Output of a DFT surrogate (not first-principles results).

Calculations on Fm-3m Li2Se(110) grown on F-43m AlSb(111)B, fit 2 with ML-r2SCAN+rVV10 (remark: this method failed a lab check) yield an interface separation energy of 0.77 J/m^2.
Calculations on Fm-3m PbSe(100) on Cmcm NiB(110), fit 4 with ML-r2SCAN+rVV10 (remark: this method failed a lab check) yield an interface separation energy of 1.45 J/m^2.
With ML-r2SCAN+rVV10, we obtain for Im-3m Fe(100) grown on C2/m Ga2O3(100) (remark: this method failed a lab check) an interface separation energy of 1.79 J/m^2.
Calculations on P4_12_12 Ti5Si4(101) grown on Pnma Cr3C2(001) with ML-r2SCAN+rVV10 (remark: this method failed a lab check) yield an interface separation energy of 4.42 J/m^2.
Calculations on Fm-3m Al(110) grown on Cmce Bi2TeO6(110), fit 2 with ML-r2SCAN+rVV10 (remark: this method failed a lab check) yield an interface separation energy of 3.58 J/m^2.
With ML-r2SCAN+rVV10, we obtain for F-43m SiC(110) grown on I222 Ag2BaSnSe4(001) (remark: this method failed a lab check) an interface separation energy of 1.24 J/m^2.
Calculations on P-62m Pd2Si(11-21) grown on I4_1md NbAs(001) with ML-r2SCAN+rVV10 (remark: this method failed a lab check) yield an interface separation energy of 3.92 J/m^2.
With ML-r2SCAN+rVV10, we obtain for Pm-3m HoTl(100) on Fm-3m Au(111) (remark: this method failed a lab check) an interface separation energy of 3.70 J/m^2.